# Values estimated by a neural network for known or invented materials

ML-r2SCAN+rVV10 with HSE06 band edges run on Ni (111) contact to 1L-HfSe2 (remark: this method failed a lab check) finished: Φ_Bn = 0.2 eV
ML-DFT (r2SCAN) run on InNb3S6(0001) surface (P6322, hexagonal) finished: vacuum work function = 4.5 eV
ML-DFT (r2SCAN) run on ScAl5V2Mo3 (Ama2) finished: B_0 = 151 GPa
ML-DFT (r2SCAN) run on InFeRhPt (F-43m, cubic) finished: free-carrier plasma frequency = 5.5 eV
ML-DFT (r2SCAN) run on La3Cu2Sn7(110) surface (Cmmm, orthorhombic) finished: vacuum work function = 3.8 eV
ML-DFT (r2SCAN) run on a-HfO2 covered by PtW (remark: a learned potential made the glass; this method failed a lab check) finished: Φ_m,eff = 4.4 eV
ML-DFT (r2SCAN) run on SrCa2GeS4 (P31, trigonal) finished: estimated E_gap = 1.6 eV
ML-hybrid DFT (HSE06) run on a-AlTe (atomic ratio Al:Te = 22:78) (remark: a learned potential made the glass) finished: estimated energy gap excluding band tails = 1.4 eV